Estimates, from a fitted model

For each compound: ML-estimated thermal conductivity [W m⁻¹ K⁻¹]; ML-estimated θ_D [kelvin]; ML-estimated highest phonon frequency [cm⁻¹]; ML-estimated thermal expansion coefficient [10⁻⁶/K]; ML-estimated hardness [GPa]
potassium platinum bromide KPt₂Br₅: 0.98, 120, 237, 30.5, 0.88
Ba₃Si₂Te₇: 0.71, 150, 410, 16.9, 1.76
SrFPbSbSe3: 0.59, 180, 265, 18.3, 1.07
thulium iridium selenide Tm₀.₀₉₁Ir₀.₈₁₉Se₂: 2.68, 260, 263, 9.9, 4.83
gadolinium copper molybdenum selenide GdCuMo₂Se₈: 1.98, 210, 330, 12.5, 2.30
tetragonal magnesium germanium phosphide (space group I4̄2d): 21.3, 400, 404, 4.3, 8.0
orthorhombic strontium tin bismuth selenide Sr₃Sn₀.₇₈Bi₂.₂₂Se₈ (space group Pnma): 0.448, 200, 218, 16.0, 1.27
monoclinic scandium tin oxide Sc₂Sn₂O₇ (space group C2/m): 4.09, 560, 817, 7.3, 11.7
indium tin telluride InSnTe₃: 0.56, 150, 196, 14.8, 1.10
Ga₃Ni intermetallic: 31.7, 350, 279, 15.6, 4.90
AgCl0.9I0.1: 0.405, 150, 154, 32.2, 0.141
Bi3Ca4DyO10: 1.29, 310, 677, 11.1, 4.51
rubidium sodium telluride RbNa₅Te₃: 1.59, 190, 166, 31.2, 0.71
CsAg5S3: 0.228, 160, 287, 25.6, 0.61
potassium tantalum niobium sulfide K₆Ta₁.₃Nb₂.₇S₂₅: 0.99, 210, 530, 26.0, 1.39
monoclinic vanadium zinc sulfide V₂ZnS₆ (space group C2/m): 2.93, 290, 441, 14.7, 2.59
aluminum scandium nitride Al₀.₀₇Sc₀.₉₃N: 11.9, 830, 540, 9.0, 21.6
hafnium nickel germanide Hf₃Ni₃Ge₄: 7.5, 350, 297, 10.6, 7.0
rhombohedral ZnPC₃ (space group R3̄): 6.1, 370, 1524, 11.3, 8.7
rubidium sodium selenide RbNaSe: 1.27, 200, 176, 32.1, 0.67
Sc0.99Yb1.01Si2O7: 4.90, 560, 1083, 4.0, 10.6
europium aluminum antimonide Eu₅Al₂Sb₆: 1.25, 200, 249, 13.9, 2.75
Ca₄.₈₂Ho₀.₁₈P₃O₁₂F: 1.99, 550, 1126, 12.8, 4.93
barium calcium telluride Ba₂CaTe₃: 2.38, 180, 157, 15.2, 1.45
AgInGe₃S₈: 0.90, 230, 439, 10.4, 2.37
CaEr₂FeTe₄S: 0.81, 200, 281, 13.9, 1.98
cadmium zinc telluride Cd₀.₀₆Zn₀.₉₄Te: 6.0, 220, 189, 8.2, 1.15
SrFPbAsS₃: 0.70, 210, 441, 17.9, 1.22
TaVO4.97S0.03: 4.40, 380, 1067, -2.2, 6.2
SrSi₂Ru₂: 23.8, 340, 419, 11.0, 7.4
Hf3Nb3As4: 7.9, 330, 283, 8.9, 6.7
Mg₃In₂Si₃O₁₂: 4.17, 610, 984, 7.0, 11.2